Values estimated by a neural network (not first-principles results):

* orthorhombic V₁₅HfB₁₆ (Pmm2): ML-DFT (r2SCAN) unscreened plasma frequency 3.37 eV
* rhombohedral Y₈Ga₃Ge₃Ir₂ (R-3m): ML-DFT (r2SCAN) unscreened plasma frequency 2.22 eV
* hexagonal GaPdTh (P6₃/mmc): ML-DFT (r2SCAN) unscreened plasma frequency 3.94 eV
* cubic PdSn₂In₄Sr₃ (P-43m): ML-DFT (r2SCAN) unscreened plasma frequency 3.02 eV
* Ba3Ag3Al (C2/m): ML-DFT (r2SCAN) unscreened plasma frequency 2.16 eV
* monoclinic Cu₃Nb₂Ba₉SN₆ (C2/m): ML-r²SCAN+rVV10 unscreened plasma frequency 1.50 eV
* cubic PdRhMgY (F-43m): ML-DFT (r2SCAN) unscreened plasma frequency 4.61 eV
* monoclinic Pt₂HfY (P2₁/m): ML-DFT (r2SCAN) unscreened plasma frequency 3.70 eV